Compound & Symmetry & Functional & Absorptive part of the interband relative permittivity at 3 eV \\
\hline
Ca$_{3}$IrNbAl$_{2}$Sn$_{2}$ & Amm2 & ML-r²SCAN & 12.9 \\
Mn15Ga11Mo3 & Cmce & ML-r²SCAN & 15.6 \\
ScB4 & P4/mbm & ML-r²SCAN & 9.2 \\
Ni$_{3}$Ge$_{4}$PdAu$_{6}$ & P4/mmm & ML-r²SCAN & 12.3 \\
Sr$_{3}$Ge$_{2}$In$_{3}$ & C2/m & ML-r²SCAN & 11.3 \\
AsPt$_{6}$P$_{2}$ & Immm & ML-r²SCAN & 14.6 \\
Sr2Li3Zn3Ag2F8 & Pmn21 & ML-r²SCAN & 1.14 \\
Au3Ag3Al8 & Immm & ML-r²SCAN & 16.8 \\